Learned estimates of DFT results for real and hypothetical materials.

compound  theory  remark  E_form [eV atom⁻¹]
melt-quenched amorphous La0.77C0.16O0.07 (ρ = 2.424 g/cm³)  ML-r²SCAN+rVV10  a learned potential made the glass  -0.30
melt-quenched amorphous In0.2Ge0.18Te0.45S0.17  ML-r²SCAN+rVV10  a learned potential made the glass  -0.21
melt-quenched amorphous B0.52Pb0.48O1.26  ML-r²SCAN+rVV10  a learned potential made the glass  -2.02
melt-quenched amorphous Ti0.54La0.27Al0.19O1.77  ML-r²SCAN+rVV10  a learned potential made the glass  -3.48